Neural-network predictions:

a-Sc0.7Si0.3O1.65/Ge7Sn gate stack / ML-r2SCAN with hybrid band edges (remark: a learned potential made the glass; this method failed a lab check) / electron barrier: 3.54 eV
a-Ti0.6La0.4O1.31N0.33/Ge gate stack / ML-r2SCAN with hybrid band edges (remark: a learned potential made the glass; this method failed a lab check) / electron barrier: 1.62 eV